Estimates for ideal, clean interfaces

compound	method	remark	work of separation [J/m²]
film of Fm-3m SrS(100) on Pnma LaAsTe(101)	surrogate r²SCAN+rVV10	-	0.6
film of Cmmm Ta5B6(010) on P-3m1 PtSe2(0001)	surrogate r²SCAN+rVV10	-	1.1
film of Pm-3m LaCd(100) on Pnma HfSi(110)	surrogate r²SCAN+rVV10	-	2.4
film of Pm-3m TmAu(110) on F-43m ZnTe(110)	surrogate r²SCAN+rVV10	this method failed a lab check: work of separation	1.4
Pm-3m NiAl(110) on I-42d CdSnAs2(100)	surrogate r²SCAN+rVV10	this method failed a lab check: work of separation	1.5
Cmcm ScSi(001) on Cmcm LaRh(010)	surrogate r²SCAN+rVV10	-	1.9
film of I-42d AgGaS2(110) on Cmcm BaCu4S3(010)	surrogate r²SCAN+rVV10	-	0.5
P-4m2 Si3Ge(110) [diamond structure (100)] on R-3m Ba3As2O8(01-12)	surrogate r²SCAN+rVV10	-	1.3